Machine-learning estimates, not calculations

zinc-blende GaAs (F-43m), nearest-neighbour pair of Ge substituting for Ga and an interstitial N atom
functional: surrogate HSE06
association energy for Ge_Ga(+1) + N_i(0) → Ge_Ga–N_i(+1): 0.17 eV

InGaZnO4 (P2/m), scandium substituting for gallium beside substitutional fluorine on the oxygen sublattice, an ordered alloy
functional: ML-HSE06
neutral-state association energy: 0.14 eV

4H-SiC (P63mc), substitutional antimony on the silicon sublattice next to titanium at a carbon site
functional: surrogate HSE06
complex binding energy for total charge +2: 0.01 eV

monoclinic ZrO2, La on Zr's site next to Na on Zr's site
functional: estimated HSE06
binding energy (positive if they attract) (Fermi level at the host's own trapped hole's level): 0.5 eV

monoclinic HfO2 (P21/c), Cr_i defect and the N_i defect on neighbouring sites
functional: estimated HSE06
binding energy of the -2 complex: 1.5 eV

α-quartz SiO2 (P3221), Re on Si's site next to a vacancy of O
functional: ML-HSE06
binding energy (positive if they attract) (between neutral defects): 1.27 eV

zinc-blende GaSb (F-43m), nearest-neighbor pair of an extra, interstitial C atom and the Ga vacancy
functional: ML-HSE06
reaction energy gain for v_Ga(-1) + C_i(0) → v_Ga–C_i(-1): 1.83 eV

diamond (C), O on the C sublattice directly beside a single Li interstitial
functional: ML-predicted HSE06
binding energy (positive if they attract) (O_C(-1) + Li_i(+1) → O_C–Li_i(0)): 4.07 eV